Properties predicted by machine learning for possibly hypothetical materials

Task: estimate the ML-HSE06 + spin-orbit coupling result for ZnSe1−xTex (x = 0.0625)/AlAs (substrate: GaP(001)) (remark: this method failed a lab check).
Answer: VBO (ZnSe0.9375Te0.0625 relative to AlAs) -0.29 eV